# Neural-network predictions for materials that may not exist

According to ML-r²SCAN, O on N's site in BN in P63/mmc (remark: further charges may be stable) has a (0/+1) defect level above the top of the valence band of 4.45 eV.